Surrogate-model predictions

At the ML-predicted HSE06 level, the Re-on-Ga substitution immediately neighbouring the V_O defect in crystalline InGaZnO4, with Ga and Zn ordered in rows (remark: shallow levels aren't counted) shows a +6/+5 charge-state transition energy above the VBM of 0.82 eV. At the ML-HSE06 level, I on O's site next to interstitial H in monoclinic HfO2 (remark: shallow levels aren't counted) shows a (+8/+6) level measured from the valence band maximum of 0.13 eV. At the estimated HSE06 level, Ge on the Zr site next to an In atom occupying a Zr site in monoclinic ZrO2 (remark: shallow levels aren't counted) shows an energy of the 0/-1 transition above the valence band top of 0.86 eV. At the estimated HSE06 level, the Ge_Al-Mo_La pair in rhombohedral LaAlO3 (space group R-3c) (remark: shallow levels aren't counted) shows a ε(0/-1) above the valence band maximum of 4.71 eV. According to ML-estimated HSE06 hybrid DFT, a complex of vanadium at an interstitial site and a C dopant on an O site in A-lanthana (remark: shallow levels aren't counted) has a transition level above valence band (+3/+2) of 2.77 eV. At the ML-estimated HSE06 level, the 1NN complex of the N interstitial with the In_Ge substitutional defect in rutile GeO2 (remark: shallow levels aren't counted) shows a transition level above valence band (+1/0) of 1.57 eV. According to ML-predicted HSE06, the Si_Al-Be_i pair in α-Al2O3 (remark: shallow levels aren't counted) has a position of the +1/-1 level above the VBM of 6.57 eV. At the estimated HSE06 level, Hf on the Ga sublattice in the first coordination shell of one H atom in an interstitial position in wurtzite GaN (remark: shallow levels aren't counted) shows a ε(+2/0) referenced to the valence band edge of 2.1 eV. According to estimated HSE06, one O atom in an interstitial position as a nearest neighbour of the C_Ga substitutional defect in β-Ga2O3 (remark: shallow levels aren't counted) has a +2/+1 thermodynamic level (from VBM) of 1.16 eV. At the ML-predicted HSE06 level, a complex of Re at a site normally held by Si and an interstitial Si atom at nearest-neighbour separation in Si-I (remark: shallow levels aren't counted) shows an energy of the 0/-1 transition above the valence band top of 1.08 eV. According to surrogate HSE06, the C_O-Sr_Si complex in α-quartz SiO2 (remark: shallow levels aren't counted) has a thermodynamic charge transition level (-2/-3) from the valence band of 6.68 eV. At the ML-HSE06 level, a F_C substitution paired with a Mg atom occupying a C site in diamond (remark: shallow levels aren't counted) shows a -1/-2 ionization level above the VBM of 4.67 eV. At the ML-HSE06 level, a complex of selenium replacing a carbon atom and a carbon atom at an interstitial site in 4H-SiC (remark: shallow levels aren't counted) shows a 0/-1 charge-state transition energy above the VBM of 3.06 eV. At the surrogate HSE06 level, Zn on Al's site next to interstitial Cl in wurtzite AlN (remark: shallow levels aren't counted) shows a transition level above valence band (-1/-2) of 3.87 eV. At the surrogate HSE06 level, N on the P sublattice in the first coordination shell of the W_In substitutional defect in ZB InP (remark: shallow levels aren't counted) shows a +1/0 thermodynamic level (from VBM) of 1.2 eV. At the ML-HSE06 level, substitutional niobium on the copper sublattice next to scandium at a copper site in cuprite (Cu2O) (remark: shallow levels aren't counted) shows a (+2/+1) level measured from the valence band maximum of 1.18 eV.